# ML estimates (not first-principles results)

Q: What does ML-DFT (r2SCAN) give for C12H8N4O14Pr2 (space group C2/c)?
A: The electronic part of the relative permittivity at the r²SCAN level is 2.97.